Estimated by a model fitted to DFT

According to surrogate r2SCAN+rVV10, Bi₂Sn₂O₇ (110) on a PbS (110) substrate has a work of interfacial separation of 0.46 J/m2.
According to surrogate r2SCAN+rVV10, Rh (110) on a monoclinic Al₂O₃ (100) substrate (remark: this method failed a lab check: work of separation) has a work of interfacial separation of 0.98 J/m2.
According to surrogate r2SCAN+rVV10, YB₆ (110) on an InGaP₂ (112) [zincblende (110)] substrate (remark: this method failed a lab check: work of separation) has a work of interfacial separation of 1.89 J/m2.
According to surrogate r2SCAN+rVV10, Pt₃Ge (101) on a Pt (110) substrate has a work of interfacial separation of 3.66 J/m2.
At the surrogate r2SCAN+rVV10 level, Cu₆Sn₅ (100) on a CsCl (110) substrate (remark: this method failed a lab check: work of separation) shows a work of interfacial separation of 0.45 J/m2.
At the surrogate r2SCAN+rVV10 level, the interface between In (101) and NaTaO₃ (010) (remark: this method failed a lab check: a work of adhesion's change between two substrates) shows a work of separation (WoS) of 0.51 J/m2.
At the surrogate r2SCAN+rVV10 level, PtSb (101̄0) on a Mo₃Si (110) substrate shows a work of interfacial separation of 3.3 J/m2.
At the surrogate r2SCAN+rVV10 level, Pt₂Si (100) on a Fe (110) substrate shows a work of interfacial separation of 4.26 J/m2.
At the surrogate r2SCAN+rVV10 level, ScPtSb (100) on a RuTe₂ (100) substrate shows a work of interfacial separation of 1.53 J/m2.
According to surrogate r2SCAN+rVV10, Cmcm CaAg(010) on P42/mnm IrO2(101) has a work of interfacial separation of 2.54 J/m2.
At the surrogate r2SCAN+rVV10 level, α-W (111) on an InTe (111) substrate shows a work of interfacial separation of 2.75 J/m2.
According to surrogate r2SCAN+rVV10, Pnma NaMgF3(010) on Fm-3m Cs2TeBr6(100) has a work of interfacial separation of 0.21 J/m2.
At the surrogate r2SCAN+rVV10 level, the interface between Cu₃Au (111) and layered boron nitride-structured BN (0001) (remark: this method failed its lab check) shows a work of separation (WoS) of 0.47 J/m2.
At the surrogate r2SCAN+rVV10 level, RuO₂ (100) on a Ba₂PCl (011̄2) substrate (remark: this method failed a lab check: work of separation) shows a work of interfacial separation of 1.04 J/m2.
According to surrogate r2SCAN+rVV10, Ga (111) on a Rb₂P₃ (111) substrate (remark: this method failed a lab check: work of separation) has a work of interfacial separation of 0.84 J/m2.
At the surrogate r2SCAN+rVV10 level, Cmcm YSi(001) on R-3m Bi3Se4(0001) shows a work of interfacial separation of 1.33 J/m2.